Machine-learning estimates, not calculations

## cobalt aluminide (111) (Pm-3m) grown on Sb$_{2}$TeSe$_{2}$(0001) (R3m)
surrogate r2SCAN+rVV10 results
remark: this method failed a lab check: work of separation
ideal work of separation: 2.13 J/m^2

## YMg(110) (Pm-3m) grown on silicon diselenide (110) (Ibam)
surrogate r2SCAN+rVV10 results
remark: this method failed a lab check: work of separation
ideal work of separation: 1.78 J/m^2

## Pm-3m TmTl(100) on F-43m ScNiSb(100)
surrogate r2SCAN+rVV10 results
remark: this method failed a lab check: work of separation
ideal work of separation: 2.44 J/m^2

## scandium diboride (11-20) (P6/mmm) grown on beryllium aluminate (101) (Pnma)
surrogate r2SCAN+rVV10 results
remark: this method failed a lab check: work of separation
ideal work of separation: 2.55 J/m^2

## Pd$_{2}$Ge(11-21) (P-62m) grown on chromium aluminum carbide (0001) (P6$_{3}$/mmc)
surrogate r2SCAN+rVV10 results
ideal work of separation: 4.05 J/m^2

## beryllium oxide (11-20) (P6$_{3}$mc) grown on germanium telluride (111) (Fm-3m)
surrogate r2SCAN+rVV10 results
ideal work of separation: 0.3 J/m^2

## aluminum fluoride (0001) (R-3c) grown on boron nitride (0001) (P6$_{3}$/mmc)
surrogate r2SCAN+rVV10 results
ideal work of separation: 0.15 J/m^2

## Be(0001) on TiSi2(010) (C54 structure)
surrogate r2SCAN+rVV10 results
remark: this method has passed no lab check, and failed one on pairs that react
ideal work of separation: 2.55 J/m^2

## calcium(100) (Fm-3m) grown on LaZn$_{5}$(10-10) (P6/mmm)
surrogate r2SCAN+rVV10 results
ideal work of separation: 1.88 J/m^2

## CuAu(001) (P4/mmm) grown on zinc orthostannate (010) (Imma) [spinel (110)]
surrogate r2SCAN+rVV10 results
remark: this method failed a lab check: work of separation
ideal work of separation: 2.47 J/m^2

## PrMg(100) (Pm-3m) grown on barium tritelluride (100) (P-42$_{1}$m)
surrogate r2SCAN+rVV10 results
remark: this method failed a lab check: work of separation
ideal work of separation: 2.47 J/m^2

## P63/mmc PdTe(10-10) on Pm-3m ZrRh3(100)
surrogate r2SCAN+rVV10 results
ideal work of separation: 2.58 J/m^2